scandium disilicide (ScSi$_2$) [Cmcm, #63], (0 2 1) facet by ML-r2SCAN → work function φ 4.71 eV
Y5Ag2 [C2/c], (001) surface by ML-r2SCAN → work function φ 3.13 eV
HgSnSe [P2$_1$/m, #11] by ML-r2SCAN+rVV10 → predicted band-gap energy 0.00 eV
CaLaY$_2$Co [P4/mmm, #123] by ML-r2SCAN → shear modulus 21.1 GPa
Mg$_3$Si$_6$Ge$_2$PbO$_{20}$ [P-1, #2] by ML-HSE06, on the structure from r2SCAN → ion-clamped dielectric constant 2.90
ZrAg$_2$Zn [P4mm, #99], (1 1 0) facet by an ML model of the study of adsorption in HSE06 (starting from r2SCAN's structures) → HSE06-calculated fluorine adsorption energy ΔE_F -2.05 eV
rock-salt platinum monocarbide, (3 1 1) facet by an ML model of the study of adsorption in HSE06+D4 (starting from r2SCAN+rVV10's structures) → energy change on hydrogen adsorption using the HSE06 hybrid functional with Grimme's D4 dispersion -0.78 eV
InP6N11 [C2/m] by ML-DD-r2SCANH with spin-orbit coupling → predicted band-gap energy 4.21 eV